Calculated results with some random noise added

* monoclinic HfO2, single N atom replacing O and S on the O sublattice on neighbouring sites: approximate HSE06 (remark: the host may rearrange around N_O–S_O(+3); a level of N_O–S_O may be missing) position of the +3/+1 level above the VBM 2.13 eV
* wurtzite GaN, C_Ga substitution next to a V_N vacancy: approximate HSE06 (remark: C_Ga–v_N can rearrange into a lower defect) energy of the +1/0 transition above the valence band top 2.75 eV
* Hf0.5Zr0.5O2 in hafnia's polar orthorhombic form, with Hf and Zr in alternate (001) planes, Sc on Hf's site next to W on Hf's site: approximate HSE06 (remark: some electrons of Sc_Hf–W_Hf(-4) may be the host's own; some electrons of Sc_Hf–W_Hf(-5) may be the host's own) E(-4/-5) − E_VBM 5.88 eV
* 4H-SiC, Be_Si substitutional defect and the Sc-on-Si substitution side by side: approximate HSE06 (remark: Be_Si–Sc_Si can rearrange into a lower defect) location of ε(-1/-2) above the valence band edge 1.46 eV
* α-Al2O3, nearest-neighbour configuration of the Cl_O substitutional defect and a vacancy on the Al sublattice: approximate HSE06 (remark: Cl_O–v_Al can rearrange into a lower defect) transition level above valence band (0/-1) 1.96 eV